# Predictions of a model fitted to DFT for real and hypothetical materials (not calculations)

With ML-r2SCAN+rVV10 with HSE06 band edges, we obtain for the scheelite ZrGeO4(112)/B2 TlCl(110) interface, coincidence cell 3 a conduction offset (film less substrate) of 1.88 eV.

Calculations on the trigonal CaCd2Sb2(01-11)/B1 MgO(100) interface with ML-r2SCAN+rVV10 with HSE06 band edges yield a conduction offset (film less substrate) of -2.93 eV.

Calculations on the cubic RbCl(110)/tetragonal Ga2AsP(100) [zincblende (110)] interface with ML-r2SCAN+rVV10 with HSE06 band edges yield a conduction offset (film less substrate) of 0.95 eV.

Calculations on R-3m Bi2Te3(0001) on Fm-3m KBr(110) with ML-r2SCAN+rVV10 with HSE06 band edges yield a conduction offset (film less substrate) of -3.86 eV.

With ML-r2SCAN+rVV10 with HSE06 band edges, we obtain for R-3 CaPdF6(01-12) on Fm-3m BaTe(100) a conduction offset (film less substrate) of -1.18 eV.

Calculations on the tetragonal Zr3GeO8(101)/palmierite-type Sr3V2O8(0001) interface with ML-r2SCAN+rVV10 with HSE06 band edges yield a conduction offset (film less substrate) of 1.01 eV.

Calculations on the rhombohedral Ga2O3(0001)/trigonal CaSb2O6(11-20) interface with ML-r2SCAN+rVV10 with HSE06 band edges yield a conduction offset (film less substrate) of 0.69 eV.

Calculations on the orthorhombic Al4CO4(010)/tetragonal SnO2(100) interface with ML-r2SCAN+rVV10 with HSE06 band edges yield a conduction offset (film less substrate) of 3.20 eV.

Calculations on the hexagonal BeO(11-20)/tetragonal Ba2SnO4(001) interface with ML-r2SCAN+rVV10 with HSE06 band edges yield a conduction offset (film less substrate) of 3.91 eV.

Calculations on the tetragonal CdZnTe2(100) [zincblende (110)]/cubic Si(111) interface with ML-r2SCAN+rVV10 with HSE06 band edges yield a conduction offset (film less substrate) of -0.09 eV.

Calculations on the tetragonal Si3Ge(110) [diamond structure (100)]/rhombohedral BaTiF6(10-10) interface with ML-r2SCAN+rVV10 with HSE06 band edges yield a conduction offset (film less substrate) of 0.00 eV.

Calculations on R-3m Bi2Se3(0001) on R-3c AlF3(0001) with ML-r2SCAN+rVV10 with HSE06 band edges yield a conduction offset (film less substrate) of -2.70 eV.

With ML-r2SCAN+rVV10 with HSE06 band edges, we obtain for the pyroxene-type BiGaO3(001)/tetragonal CuGaS2(101) interface a conduction offset (film less substrate) of -0.99 eV.

Calculations on the apatite Ca5P3O12F(0001)/cubic Ge(100) interface with ML-r2SCAN+rVV10 with HSE06 band edges yield a conduction offset (film less substrate) of 2.84 eV.

With ML-r2SCAN+rVV10 with HSE06 band edges, we obtain for the cubic GaP(110)/cubic GaAs(110) interface a conduction offset (film less substrate) of 0.46 eV.

Calculations on the tetragonal Sr4P2O(001)/ReO3-type ScF3(110) interface with ML-r2SCAN+rVV10 with HSE06 band edges yield a conduction offset (film less substrate) of -0.25 eV.

Calculations on the hexagonal CuScO2(11-20)/tetragonal AgLaOS(001) interface with ML-r2SCAN+rVV10 with HSE06 band edges yield a conduction offset (film less substrate) of 0.90 eV.

Calculations on the orthorhombic Sr2In2O5(100)/rhombohedral AlF3(0001) interface with ML-r2SCAN+rVV10 with HSE06 band edges yield a conduction offset (film less substrate) of -2.56 eV.

With ML-r2SCAN+rVV10 with HSE06 band edges, we obtain for the orthorhombic SrBi2Ta2O9(110)/rhombohedral RbLuO2(10-14) interface, coincidence cell 2 a conduction offset (film less substrate) of -2.35 eV.

With ML-r2SCAN+rVV10 with HSE06 band edges, we obtain for the cubic PbF2(111)/monoclinic Ba2Bi2O5(100) interface a conduction offset (film less substrate) of 1.13 eV.

Calculations on the trigonal MgCl2(0001)/loellingite FeAs2(010) interface with ML-r2SCAN+rVV10 with HSE06 band edges yield a conduction offset (film less substrate) of 2.57 eV.

With ML-r2SCAN+rVV10 with HSE06 band edges, we obtain for F-43m AlSb(110) on Cmce Ba2PdF6(100) a conduction offset (film less substrate) of 0.40 eV.

Calculations on the monoclinic YTaO4(11-1)/cubic Si(100) interface, coincidence cell 2 with ML-r2SCAN+rVV10 with HSE06 band edges yield a conduction offset (film less substrate) of 0.44 eV.

With ML-r2SCAN+rVV10 with HSE06 band edges, we obtain for the orthorhombic InS(010)/anti-K2NiF4-type Ca4P2O(001) interface a conduction offset (film less substrate) of -0.69 eV.

With ML-r2SCAN+rVV10 with HSE06 band edges, we obtain for the cubic InP(110)/rhombohedral TlBiS2(10-14) interface, coincidence cell 2 a conduction offset (film less substrate) of 0.75 eV.

Calculations on the B1 MgO(100)/tetragonal Bi2O2Te(112) interface with ML-r2SCAN+rVV10 with HSE06 band edges yield a conduction offset (film less substrate) of 4.36 eV.

With ML-r2SCAN+rVV10 with HSE06 band edges, we obtain for the orthorhombic InPO4(011)/orthorhombic Sb2S3(100) interface a conduction offset (film less substrate) of 0.27 eV.

Calculations on the tetragonal Cu2CdSnS4(001)/hexagonal MoS2(0001) interface with ML-r2SCAN+rVV10 with HSE06 band edges yield a conduction offset (film less substrate) of 0.05 eV.

Calculations on the rhombohedral Bi2Te2Se(0001)/cubic PbTe(100) interface with ML-r2SCAN+rVV10 with HSE06 band edges yield a conduction offset (film less substrate) of -0.80 eV.

Calculations on the B1 MgO(100)/orthorhombic ScAlN2(010) [wurtzite (10-10)] interface with ML-r2SCAN+rVV10 with HSE06 band edges yield a conduction offset (film less substrate) of 0.52 eV.

Calculations on the half-Heusler YPtSb(110)/TiO2(101) [I4_1/amd] interface with ML-r2SCAN+rVV10 with HSE06 band edges yield a conduction offset (film less substrate) of 0.67 eV.

Calculations on Fm-3m CaO(100) on P-4m2 InGaP2(001) [zincblende (100)], fit 2 with ML-r2SCAN+rVV10 with HSE06 band edges yield a conduction offset (film less substrate) of 1.14 eV.